Surrogate-model predictions

monoclinic HfO2 (P21/c), P on Hf's site next to Si on Hf's site
functional: ML-estimated HSE06
binding energy of the complex (isolated defects minus complex) for P_Hf′′′ + Si_Hf′′ -> (P_Hf-Si_Hf)′′′′′: -0.25 eV

O2 Zr1 (P21/c, #14), migration of the tungsten interstitial, monoclinic, net charge +4
functional: ML-estimated r²SCAN
migration barrier: 2.62 eV

α-Al2O3, complex formed by silicon replacing aluminum and silicon replacing aluminum
functional: ML-predicted HSE06
remark: shallow levels aren't counted
(2+/0) defect level above the top of the valence band: 6.29 eV

BN (F-43m), C on B's site next to F on N's site
functional: ML-predicted HSE06
binding energy of the complex (isolated defects minus complex) for EF at midgap: 0.09 eV